Estimates for ideal, clean interfaces

compound & method & remark & result \\
\hline
hexagonal Nb$_5$N$_6$ (0001) grown on cubic ThRh$_3$ (111) & ML-r²SCAN+rVV10 & - & ideal work of separation (W$_{sep}$) 2.73 J/m^2 \\
Pnma Pt2Ge3(100) on I4/mmm In(101) & ML-r²SCAN+rVV10 & - & ideal work of separation (W$_{sep}$) 2.22 J/m^2 \\
Cmcm BaPd(010) on R-3m NaRhO2(0001) & ML-r²SCAN+rVV10 & this method failed a lab check: work of separation & ideal work of separation (W$_{sep}$) 0.94 J/m^2 \\
tetragonal RbAgO (110) grown on monoclinic YTaO$_4$ (001) & ML-r²SCAN+rVV10 & - & ideal work of separation (W$_{sep}$) 0.52 J/m^2 \\
P63/mcm Zr5Si3(0001) on P6/mmm ThNi2(0001) & ML-r²SCAN+rVV10 & - & ideal work of separation (W$_{sep}$) 4.27 J/m^2 \\
orthorhombic IrSi (011) grown on orthorhombic Ge$_2$ON$_2$ (110) & ML-r²SCAN+rVV10 & this method failed a lab check: work of separation & ideal work of separation (W$_{sep}$) 2.46 J/m^2 \\
cubic ScRh$_3$ (100) grown on trigonal Mg$_3$Sb$_2$ (0001) & ML-r²SCAN+rVV10 & this method failed a lab check: work of separation & ideal work of separation (W$_{sep}$) 2.95 J/m^2 \\
trigonal PtTe$_2$ (0001) grown on cubic BaMoO$_3$ (100) & ML-r²SCAN+rVV10 & - & ideal work of separation (W$_{sep}$) 0.89 J/m^2 \\
Fm-3m Al(100) on Pmc21 AlInN2(100) [wurtzite (11-20)] & ML-r²SCAN+rVV10 & this method failed a lab check: work of separation & ideal work of separation (W$_{sep}$) 2.46 J/m^2 \\
C2/m TaAs2(10-1) on P63/mmc Ti3AlC2(0001) & ML-r²SCAN+rVV10 & - & ideal work of separation (W$_{sep}$) 3.37 J/m^2 \\
orthorhombic Mo$_2$C (010) grown on tetragonal AgTaF$_6$ (001) & ML-r²SCAN+rVV10 & this method failed a lab check: work of separation & ideal work of separation (W$_{sep}$) 1.61 J/m^2 \\
cubic Ac (100) grown on rhombohedral MoB$_2$ (01$\bar{1}$2) & ML-r²SCAN+rVV10 & - & ideal work of separation (W$_{sep}$) 2.66 J/m^2 \\
cubic Nb (110) grown on orthorhombic Pd$_7$Se$_4$ (010) & ML-r²SCAN+rVV10 & - & ideal work of separation (W$_{sep}$) 3.77 J/m^2 \\
I4/mcm Nb5Ge3(110) on I4/mcm Ta2Ni(211) & ML-r²SCAN+rVV10 & - & ideal work of separation (W$_{sep}$) 4.51 J/m^2 \\
cubic Th (110) grown on tetragonal Nb$_3$Si (100) & ML-r²SCAN+rVV10 & - & ideal work of separation (W$_{sep}$) 3.17 J/m^2 \\
cubic ThRh$_3$ (110) grown on cubic Ti$_3$AlC (111) & ML-r²SCAN+rVV10 & - & ideal work of separation (W$_{sep}$) 5.1 J/m^2 \\
orthorhombic YSi (001) grown on cubic PrMg$_2$ (111) & ML-r²SCAN+rVV10 & - & ideal work of separation (W$_{sep}$) 1.83 J/m^2 \\
tetragonal NbGa$_3$ (101) grown on cubic Th (111) & ML-r²SCAN+rVV10 & - & ideal work of separation (W$_{sep}$) 2.97 J/m^2 \\
cubic ZnAl$_2$S$_4$ (100) grown on orthorhombic Sr$_3$SiO (010) & ML-r²SCAN+rVV10 & - & ideal work of separation (W$_{sep}$) 2.22 J/m^2 \\
orthorhombic CrB$_4$ (001) grown on tetragonal V$_3$B$_2$ (100) & ML-r²SCAN+rVV10 & - & ideal work of separation (W$_{sep}$) 5.69 J/m^2 \\
hexagonal Nb$_2$GaC (0001) grown on orthorhombic MoO$_3$ (100) & ML-r²SCAN+rVV10 & this method failed a lab check: work of separation & ideal work of separation (W$_{sep}$) 3.87 J/m^2 \\
film of Ir (001) on rock salt-type NbN (001) & ML-r²SCAN+rVV10 & this method has passed no lab check, and failed one on pairs that react & separation work 4.18 J/m^2 \\
tetragonal CuAu (101) grown on tetragonal Pt$_2$Si (100) & ML-r²SCAN+rVV10 & - & ideal work of separation (W$_{sep}$) 2.69 J/m^2 \\
Pnnm OsP2(101) on F-43m CdSe(100) & ML-r²SCAN+rVV10 & - & ideal work of separation (W$_{sep}$) 1.4 J/m^2 \\